* PdPtI$_2$F$_4$ (C2/m, #12): ML-r²SCAN formation energy -1.09 eV per atom
* Nd$_2$WC$_2$ (P4$_2$/mnm, #136): ML-r²SCAN formation energy -0.32 eV per atom
* Hf3Zn2B4 (P-3m1): ML-r²SCAN formation energy -0.70 eV per atom
* ScSAt (R$\bar{3}$m, #166): ML-r²SCAN+rVV10 formation energy -1.74 eV per atom
* Sn3MoF9 (Cc): ML-r²SCAN+U+rVV10 formation energy -2.46 eV per atom
* SrTiF6 (P2/c): ML-r²SCAN formation energy -3.90 eV per atom
* Sr$_5$LaTi$_6$O$_{17}$ (Fmmm, #69): ML-r²SCAN+U formation energy -3.45 eV per atom
* Fe$_2$Ru$_3$RhSn$_2$ (P$\bar{4}$m2, #115): ML-r²SCAN formation energy -0.17 eV per atom